Estimates from a network trained on simulations for possibly hypothetical materials

Within ML-DFT (r2SCAN), ZnAuC₂ in I4̄2d (remark: without LO-TO splitting) is found to have a highest phonon wavenumber at q = 0 (without LO–TO splitting) of 1697 1/cm.
monolayer MoSi2N4 on Bi(01-12) was studied in ML-r2SCAN+rVV10, where its work per unit area to rigidly separate the interface equals 0.29 J/m^2.
the LaIn₂O₄ (1 3 0) surface in Cmcm was studied in an ML model of the study of adsorption in HSE06+D4 (starting from r2SCAN+rVV10's structures), where its HSE06+D4 adsorption energy of sulfur equals -1.05 eV.
Within ML-r2SCAN+rVV10, CuAu(101) on Sn-ended CaSnO3(010) (orthorhombic perovskite structure) (remark: this method failed a lab check) is found to have a work of interfacial separation per unit area of 1.43 J/m^2.
Cs₃BO₃ in R3̄c was studied in ML-PBE0, where its static relative permittivity equals 9.3.
Within ML-DFT (r2SCAN), TaGaIr in P6̄2m is found to have an estimated energy band gap of 0.00 eV.
I41/amd MoB(001) on P-4m2 AlInAs2(100) [zincblende (110)] was studied in ML-r2SCAN+rVV10 with HSE06 band edges (remark: this method failed a lab check), where its Ec − EF at the interface equals 0.33 eV.
Within ML-DFT (r2SCAN), SrAg₂In₂ in Pmmn is found to have a shear elastic modulus of 17.3 GPa.
Within ML-hybrid DFT (HSE06), the (10-110) surface of KNdS2 in R-3m (from the bulk band edges) (remark: 4f levels left out) is found to have an ionisation energy of 5.42 eV.
The (111) surface of Hf4V2O in Fd-3m was studied in an ML model of the study of adsorption in HSE06+D4 (starting from r2SCAN's structures), where its ΔE_ads(CH₃) at the HSE06-D4 level equals -0.68 eV.
Within ML-DFT (r2SCAN), Ba2Pd4Si5 in Cmcm is found to have an ωp of 2.98 eV.
Within ML-r2SCAN+rVV10, amorphous Si₂₉B₅C₆₆ (ρ = 2.629 g/cm³) (remark: a learned potential made the glass) is found to have a formation energy of 0.46 eV/atom.